Estimates, from a fitted model

Likewise, RbNaZrTe3 possesses an ML-estimated Debye temperature θ_D of 150 K.
Recall that the ML-estimated Debye θ of HfO is 435 K.